compound; symmetry; theory; reflectance (650 nm) [%]
CuIr8Ni2; C2/m, no. 12; ML-r2SCAN; 76.2